These calculated values have been blurred a little, so none is exact

We ran approximate HSE06 on the N_O substitutional defect next to Y on the Hf sublattice in polar orthorhombic HfO2 and found that its E(+2/+1) − E_VBM is 1.67 eV.
When the nearest-neighbour pair of Cl at a site normally held by O and one Si atom in place of a host Zr atom in monoclinic ZrO2 (space group P21/c) is calculated with approximate HSE06 (remark: the host may rearrange around Cl_O–Si_Zr(+3)), the energy released by the reaction Cl_O(+2) + Si_Zr(+1) → Cl_O–Si_Zr(+3) is 1.27 eV.